Estimated by a model fitted to DFT

At the estimated r²SCAN+rVV10 level, a film of Mo<sub>2</sub>C(010) on ZrTe(10-11) shows a work of separation of 3.7 J/m².
According to estimated r²SCAN+rVV10, a film of Ca(100) on TmAu(100) has a work of separation of 2.1 J/m².
At the estimated r²SCAN+rVV10 level, C2/m NbTe2(10-1) on P63/mmc SrIn2P2(0001) (remark: this method failed a lab check: work of separation) shows a work of separation of 0.8 J/m².
At the estimated r²SCAN+rVV10 level, a film of V(110) on KO(111) (remark: this method failed a lab check: work of separation) shows a work of separation of 0.5 J/m².
According to estimated r²SCAN+rVV10, a film of SrHg(100) on HfW<sub>2</sub>(100) has a work of separation of 2.8 J/m².
According to estimated r²SCAN+rVV10, a film of TiSi<sub>2</sub>(010) [Cmcm] on MnIr(112) has a work of separation of 3.9 J/m².
At the estimated r²SCAN+rVV10 level, Pm-3m SmRh(110) on R-3c InF3(0001) (remark: this method failed a lab check: work of separation) shows a work of separation of 2.4 J/m².
According to estimated r²SCAN+rVV10, Fm-3m TaN(100) on Pmn21 Te2SO7(010) (remark: this method failed a lab check: work of separation) has a work of separation of 1 J/m².
According to estimated r²SCAN+rVV10, a film of TaAs(001) on Nb<sub>3</sub>Al<sub>2</sub>C(100) has a work of separation of 3.9 J/m².
According to estimated r²SCAN+rVV10, P63/mmc NiAs(10-11) on P4/n SrBr2(100) (remark: this method failed a lab check: work of separation) has a work of separation of 0.8 J/m².
At the estimated r²SCAN+rVV10 level, a film of Ni<sub>3</sub>Sn<sub>4</sub>(001) on Ag(111) shows a work of separation of 1.8 J/m².
According to estimated r²SCAN+rVV10, a film of Nb<sub>2</sub>C(011) on rock-salt NbN(100) has a work of separation of 2.3 J/m².
At the estimated r²SCAN+rVV10 level, a film of ThRh<sub>3</sub>(110) on V<sub>3</sub>B<sub>2</sub>(201) shows a work of separation of 5.3 J/m².
At the estimated r²SCAN+rVV10 level, a film of RuO<sub>2</sub>(100) on Ta<sub>2</sub>C(0001) shows a work of separation of 5.2 J/m².
According to estimated r²SCAN+rVV10, a film of Sr<sub>3</sub>SiO(010) on Y<sub>3</sub>TaO<sub>7</sub>(010) has a work of separation of 1.3 J/m².
According to estimated r²SCAN+rVV10, Pm-3m ScPd3(111) on Fm-3m Cu(111) has a work of separation of 3.3 J/m².
According to estimated r²SCAN+rVV10, a film of Ti<sub>3</sub>SiC<sub>2</sub>(0001) on NbIr<sub>3</sub>(111) has a work of separation of 5.1 J/m².
According to estimated r²SCAN+rVV10, the interface between RuAl(110) and MgTiO<sub>3</sub>(0001) (ilmenite structure) (remark: this method failed a lab check: a work of adhesion's change between two substrates) has a work of separation of 0.9 J/m².
According to estimated r²SCAN+rVV10, a film of W<sub>2</sub>C(101) on wurtzite CuI(10-10) (remark: this method failed a lab check: work of separation) has a work of separation of 1.8 J/m².
At the estimated r²SCAN+rVV10 level, Li(110) on TaSi2(0001) (C40 structure) (remark: this method has passed no lab check, and failed one on pairs that react) shows a work of separation of 2.1 J/m².
At the estimated r²SCAN+rVV10 level, a film of Ru<sub>7</sub>B<sub>3</sub>(11-20) on Fe(110) shows a work of separation of 4.9 J/m².
According to estimated r²SCAN+rVV10, the interface between La(111) and SiC(110) (zinc blende structure) (remark: this method failed its lab check) has a work of separation of 2.9 J/m².
According to estimated r²SCAN+rVV10, a film of PbSb<sub>2</sub>O<sub>6</sub>(10-11) on Ba<sub>2</sub>NF(01-12) has a work of separation of 1.1 J/m².
According to estimated r²SCAN+rVV10, Pm-3m LuMg(110) on P4/mmm CoPt(100) has a work of separation of 4.6 J/m².
At the estimated r²SCAN+rVV10 level, the interface between AgMg(110) and AlF<sub>3</sub>(10−10) (rhombohedral trifluoride structure) (remark: this method failed a lab check: a work of adhesion's change between two substrates) shows a work of separation of 1 J/m².
At the estimated r²SCAN+rVV10 level, a film of Mo<sub>3</sub>Ge(100) on Ta<sub>3</sub>B<sub>2</sub>(100) shows a work of separation of 5.1 J/m².
According to estimated r²SCAN+rVV10, the interface between Cd(0001) and Al-terminated Ta<sub>2</sub>AlC(0001) (211 MAX structure) (remark: this method has passed no lab check, and failed one on pairs that react) has a work of separation of 1.8 J/m².
At the estimated r²SCAN+rVV10 level, a film of Ho(0001) on cubic La(100) shows a work of separation of 2 J/m².
According to estimated r²SCAN+rVV10, the interface between Ru(0001) and C-terminated Ti<sub>3</sub>AlC(001) (antiperovskite structure) (remark: this method has passed no lab check, and failed one on pairs that react) has a work of separation of 4.5 J/m².
According to estimated r²SCAN+rVV10, a film of ScGe(001) on Co<sub>2</sub>MnSn(111) has a work of separation of 3.5 J/m².
At the estimated r²SCAN+rVV10 level, the interface between Sn(100) and MoSi<sub>2</sub>(001) (molybdenum disilicide structure) (remark: this method has passed no lab check, and failed one on pairs that react) shows a work of separation of 1.6 J/m².
At the estimated r²SCAN+rVV10 level, P4/mbm Hf3Ge2(111) on Cmcm YSi(001) shows a work of separation of 2.6 J/m².